Surrogate-model predictions

ML-predicted HSE06 predicts that the oxygen-nitrogen pair (O<sub>C</sub>–N<sub>i</sub>) in diamond (C) (remark: shallow levels aren't counted) has an E<sub>c</sub> − ε(0/−) of 1.41 eV.